ML estimates for materials that may not exist:

compound & space group & method & effective mass of electrons [m_0] \\
\hline
Sr7H12F2 & P-6 & ML-r2SCAN & 3.0 \\
Rb3Tl3PdF8 & R-3m & ML-r2SCAN & 2.49 \\
C10H12ClN3O & P-1 & ML-r2SCAN+rVV10 & 6.1 \\
N11H12O2 & P-1 & ML-r2SCAN+rVV10 & 14.9 \\
Sn2Ni2VY & Pmn21 & ML-r2SCAN & 1.32 \\
SrAlO4B & Ccc2 & ML-r2SCAN & 0.50 \\
Mg3Ba7P3H17 & P-62m & ML-r2SCAN & 0.91 \\
Sn4Na7RbGe4As8 & R3 & ML-r2SCAN+rVV10 & 0.36 \\
CrBa2SbO6 & P63/mmc & ML-r2SCAN & 0.87 \\
RhPtNaO4 & Pnma & ML-r2SCAN & 1.45 \\
K2TeH3 & C2/m & ML-r2SCAN & 0.51 \\
Cs2(OH)I & P21/m & ML-r2SCAN+rVV10 & 0.37 \\